Rough figures, taken from calculations and perturbed at random.

At the approximate r2SCAN (Ansatz, on a learned potential's structure, mesh ang: 32) level, the ΔE_seg per defect for the Ru (11-21) grain boundary with C at interstitial site 2 is -0.15 eV.
The electron barrier from ZrS3 into MgAl2S4 that approximate r2SCAN+rVV10 with HSE06 band edges assigns to MgAl2S4 on ZrS3 is about 1.49 eV.
Density functional theory with approximate hybrid DFT (HSE06) puts the (4+/2+) level's depth below the conduction band minimum for the Ca–C complex (Ca(Zr)–C(O)) in monoclinic ZrO2 (remark: the host may rearrange around C_O–Ca_Zr(+2)) at about 2.51 eV.
In this work, the E_seg (from bulk Si) for the Si0.5Ge0.5/Si(111) heterojunction with In on an interfacial Ge or Si site (0.65×10¹⁴ per cm²) (remark: the alloy is an ordered stand-in) at the approximate DFT (r2SCAN) level is -0.19 eV.
Within approximate r2SCAN+rVV10 with HSE06 band edges, the n-type Schottky barrier for Fm-3m TbAs(100) on top of P4/nmm LaOBr(001) (remark: this method failed a lab check: a barrier's change between two metals on one substrate; 4f levels left out) comes to about 1.67 eV.
The metastable (-/2-) level relative to the valence band maximum obtained with approximate hybrid DFT (HSE06) for the Sn–Si complex (Sn(C)–Si(C)) in C (Fd-3m) (remark: Si_C–Sn_C(-2) may not be converged) is 4.0 eV.
In this work, the metastable (+/0) level relative to the valence band maximum for the H–vacancy complex (H(i)–V(O)) in C-type Y2O3 (remark: the atom fills the vacancy) at the approximate hybrid DFT (HSE06) level is 5.31 eV.
The table lists the approximate r2SCAN+rVV10 with HSE06 band edges electron barrier from MoSe2 into CaMg2As2 for a film of P-3m1 CaMg2As2(0001) on P6_3/mmc MoSe2(0001) as 1.54 eV.
The approximate DFT (r2SCAN) data give the energy at the substitutional site in the second Si atomic layer relative to the main interface site for B in place of Ge or Si at the interface of Si on Si0.75Ge0.25(001) (1.66×10¹⁴ per cm²) (remark: the alloy is an ordered stand-in) as about 0.03 eV.
The table lists the approximate r2SCAN with hybrid band edges valence-edge offset (barrier for holes) for amorphous Hf0.8Ge0.2O2 on Si (remark: a learned potential made the glass; this method failed its lab check) as 2.9 eV.
Method: approximate DFT (r2SCAN); property: impurity segregation energy (interface minus bulk Al0.5Ga0.5As); structure: Sb in place of As at the interface of Al0.5Ga0.5As on GaAs(001) (1.56×10¹⁴ per cm²); value: -0.14 eV.
In approximate hybrid DFT (HSE06), the (2+/+) level's depth below the conduction band minimum associated with the Cl–Cl complex (Cl(O)–Cl(O)) in cuprite (Cu2O) is 1.31 eV.
Approximate DFT (r2SCAN) impurity segregation energy (interface minus bulk In0.25Ga0.75N) for an interstitial chlorine atom at the interface of In0.25Ga0.75N grown on (0001)-oriented GaN (2.85×10¹⁴ per cm²): about -0.25 eV.
Here the E_seg (from bulk Ge) for Pb in place of Ge or Si at the interface of Ge on Si(110) (1.59×10¹⁴ per cm²) is given by approximate hybrid DFT (HSE06) as about 0.00 eV.
In this work, the work of interfacial separation for a film of P4/mmm FePt(100) on R-3m SrSn2As2(0001) at the approximate r2SCAN+rVV10 level is 2.05 J/m2.
Next is the W–La complex (W(Hf)–La(Hf)) in monoclinic HfO2 (remark: some electrons of La_Hf–W_Hf(-4) may be the host's own), where approximate hybrid DFT (HSE06) puts the metastable (3-/4-) level's depth below the conduction band minimum at about 0.71 eV.
This section concerns the AlAs1−xSbx (x = 0.1875)/Zn0.5Cd0.5S0.9375Se0.0625 interface on a (110) Ge substrate (remark: this method failed a lab check: barrier for electrons), whose electron barrier from AlAs0.8125Sb0.1875 into Zn0.5Cd0.5S0.9375Se0.0625 in approximate HSE06 with spin–orbit coupling is -0.43 eV.
The approximate r2SCAN+rVV10 unrelaxed work of adhesion for Ir(111)/BiOBr monolayer is 0.7 J/m2.
